A fitted model's guesses (not first-principles results)

ML-DFT-r2SCAN predicts that AuPdTiHf$_{3}$ (space group No. 123) has a total magnetic moment per atom of 0.001 μ_B/atom.